Estimates for ideal, clean interfaces

ErMg (100) (Pm-3m) with a Ti2N (111) (P42/mnm) overlayer by surrogate r²SCAN+rVV10 → work of separation 2.88 J/m²
CoSn2 (101) (I4/mcm) with an Ir3Si (001) (I4/mcm) overlayer by surrogate r²SCAN+rVV10 → work of separation 3.48 J/m²
MnF2 (110) (P42/mnm) with an YSb (100) (Fm-3m) overlayer by surrogate r²SCAN+rVV10 (remark: this method failed a lab check: work of separation) → work of separation 1.01 J/m²
GaSe (0001) (P-6m2) with a TeO2 (110) (P41212) overlayer by surrogate r²SCAN+rVV10 → work of separation 0.24 J/m²
CaAl4O7 (110) (C2/c) with a BaSb2O6 (10-12) (P-31m) overlayer by surrogate r²SCAN+rVV10 → work of separation 1.99 J/m²
Fm-3m Ag(100) on Fm-3m LaP(100) by surrogate r²SCAN+rVV10 (remark: this method failed a lab check: work of separation) → work of separation 1.31 J/m²
I-4 Ni3P(101) on Fm-3m Au(111) by surrogate r²SCAN+rVV10 → work of separation 2.44 J/m²
TaSe3 (10-1) (P21/m) with a MoP (10-10) (P-6m2) overlayer by surrogate r²SCAN+rVV10 → work of separation 0.32 J/m²
Au2O3 (010) (Fdd2) with a ZnPtF6 (01-12) (R-3) overlayer by surrogate r²SCAN+rVV10 → work of separation 0.72 J/m²
Al (111)/W2B (101) by surrogate r²SCAN+rVV10 (remark: this method has passed no lab check, and failed one on pairs that react) → work of separation 3.95 J/m²
AlInP2 (100) (P-4m2) [zincblende (110)] with a CaI2 (0001) (P-3m1) overlayer by surrogate r²SCAN+rVV10 → work of separation 0.21 J/m²
Lu (0001) (P63/mmc) with a TiN (100) (Fm-3m) overlayer by surrogate r²SCAN+rVV10 → work of separation 2.57 J/m²
P63/mmc ZrNi3(0001) on Pmmn Ag3Sn(100) by surrogate r²SCAN+rVV10 → work of separation 2.67 J/m²
Bi2Al4O9 (100) (Pbam) with a ZnFe2O4 (110) (Fd-3m) overlayer by surrogate r²SCAN+rVV10 → work of separation 1.5 J/m²
Th3P4 (110) (I-43d) with an As2Se3 (010) (P21/c) overlayer by surrogate r²SCAN+rVV10 → work of separation 0.78 J/m²
Fm-3m Pt(100) on P63/mmc MnSb(10-10) by surrogate r²SCAN+rVV10 → work of separation 3.43 J/m²